A fitted model's guesses for known or invented materials (not calculations)

When SiPO₃N in P1 is calculated with ML-r2SCAN+U shifted to the HSE06 gap, the static refractive index n(0) is 1.61.
We ran ML-r2SCAN+rVV10 shifted to the HSE06 gap on LiIBr₂H₂ in P1̄ and found that its static refractive index n(0) is 1.82.
We ran ML-r2SCAN+rVV10 shifted to the HSE06 gap on HgAg₂(TiO₃)₂ in P3̄ and found that its static refractive index n(0) is 2.33.
When BaP₇ in P2₁/c is calculated with ML-r2SCAN shifted to the HSE06 gap, the static refractive index n(0) is 3.06.
When YScGePbO6 in P-3m1 is calculated with ML-r2SCAN shifted to the HSE06 gap, the static refractive index n(0) is 2.14.
We ran ML-r2SCAN+rVV10 shifted to the HSE06 gap on K₂CeI₂Br₄ in C2/m and found that its static refractive index n(0) is 1.93.
We ran ML-r2SCAN shifted to the HSE06 gap+SOC on Rb3IrH6 in Fm-3m and found that its static refractive index n(0) is 1.78.
When chalcopyrite AgGaTe₂ is calculated with ML-r2SCAN+rVV10 shifted to the HSE06 gap, the static refractive index n(0) is 3.04.
We ran ML-r2SCAN shifted to the HSE06 gap on TiGe₃O₈ in Immm and found that its static refractive index n(0) is 2.06.
We ran ML-r2SCAN+rVV10 shifted to the HSE06 gap on RbCu2NpCl6 in R3 and found that its static refractive index n(0) is 1.79.
When RbAuS₃ in C2/c is calculated with ML-r2SCAN shifted to the HSE06 gap+SOC, the static refractive index n(0) is 2.30.
We ran ML-r2SCAN shifted to the HSE06 gap on Cs₂BiSbO₄ in I4̄m2 and found that its static refractive index n(0) is 2.09.